* amorphous Si76Ta24 oxynitride with 40% N: ML-r²SCAN with HSE06's shift (remark: a learned potential made the glass; this method failed a lab check) predicted E_g (Tauc) 3.73 eV
* 1L BiOI in contact with As (0001): ML-r²SCAN+rVV10 with HSE06 band edges (remark: this method failed a lab check) barrier height Φ_Bn -0.18 eV
* tetragonal In5PtRh4 in P4/mmm: ML-r²SCAN predicted E_gap 0.00 eV
* LiZnSCl in R3m: ML-r²SCAN+rVV10 valence-band hole effective mass 1.12 m₀
* a-Si0.57Sr0.31La0.12O1.63: ML-r²SCAN (remark: a learned potential made the glass) formation energy per atom -3.18 eV per atom
* a-Bi0.52Pb0.31Zn0.17O1.26: ML-r²SCAN+rVV10 (remark: a learned potential made the glass) mass density ρ_m 8.02 g/cc
* triclinic Hf2ErPSe4S4 in P-1: ML-r²SCAN+rVV10 incompressibility 27.2 GPa
* BiGa/a-Al2O3: ML-r²SCAN (remark: a learned potential made the glass; this method failed a lab check) effective workfunction Φ_eff 4.17 eV
* Si1−xGex (x = 0.65625)/Ge1−xSnx (x = 0.09375) heterojunction (substrate: Si0.75Ge0.25(110)): ML-HSE06 with spin–orbit coupling (remark: this method failed a lab check) conduction-band edge of Ge0.90625Sn0.09375 above that of Si0.34375Ge0.65625 -0.18 eV
* Hg0.125Cd0.875Se/Zn0.3125Mg0.6875Se0.0625Te0.9375 on GaAs(001): ML-HSE06 with spin–orbit coupling (remark: this method failed a lab check) valence-band edge of Hg0.125Cd0.875Se above that of Zn0.3125Mg0.6875Se0.0625Te0.9375 -0.47 eV
* orthorhombic MnHg2TeSe2 in Pnma, 300 K: ML-r²SCAN+rVV10 isotope-pure lattice thermal conductivity (LTC) 0.39 W m⁻¹ K⁻¹
* monoclinic Ga4CdAs4S in Cm: ML-r²SCAN valence-band hole effective mass 0.41 m₀
* HgxMg1−xSe (x = 0.6875)/InAs heterojunction (substrate: GaSb(001)): ML-HSE06 with spin–orbit coupling (remark: this method failed a lab check) conduction-band edge of InAs above that of Hg0.6875Mg0.3125Se 0.07 eV
* B27Fe67Si6 metallic glass: ML-r²SCAN (remark: a learned potential made the glass) mass density ρ_m 6.99 g/cc
* trigonal Y2SrS3 in P-3m1: ML-r²SCAN room-temperature resistivity 34.9 μΩ-cm
* (0 0 1)-oriented tetragonal MoGeSi surface in P4/nmm: ML-RPBE RPBE adsorption energy of CO -0.71 eV